Machine-learned estimates follow: all values approximate what the named method would give, and none is a calculation or measurement. Some random noise has been added.

Note on the titanium interstitial at the junction of scandium arsenide (rock salt) and silicon(100) (remark: an idealized interface): best-site segregation energy (interface minus semiconductor interior) with surrogate r2SCAN is -0.93 eV.
Note on a defect pair in 1L-MoSe2 with a single aluminum adatom next to the Cl_Se substitutional defect: binding energy (cost of moving the two defects far apart, all species neutral) with surrogate HSE06 is about 0.56 eV.
At the surrogate r2SCAN level, the relaxed separation work (lower of the values for leaving the impurity on the film or on the substrate) for ruthenium(0001) in contact with tin dioxide (110) (rutile type) across an interface containing 3.1 atoms/nm² of nitrogen (remark: not checked against measurements) is 1.0 J/m².
With exchange and correlation described by surrogate HSE06, the incremental interstitial binding energy for the Li_i defect trapped by the vacancy-dopant cluster Mg2V in Ge (germanium) (remark: all defects neutral) is 1.31 eV.
The surrogate r2SCAN segregation energy per atom (most stable interface position minus a position inside the semiconductor) for interstitial tungsten where YGe meets silicon(100) (remark: an idealized interface) is -1.99 eV.
For ruthenium aluminide (110) in contact with titanium carbide (001) (rock salt type) across an interface containing 8.0 hydrogen atoms per square nanometre (remark: not checked against measurements), we find the surrogate r2SCAN work of separation (relaxed separated slabs minus the joined interface, per unit area, with the impurity on its preferred side) to be 1.3 J/m².
